monoclinic C3H9Al3GaO14P3 in Cc, #9 by ML-r2SCAN+rVV10 => predicted band gap volume deformation potential -2.89 eV
orthorhombic ordered Zn2Sn0.5Ge0.5 in Cmcm, #63 by ML-r²SCAN => density of states at the Fermi level with spin-orbit coupling 0.276 per eV per atom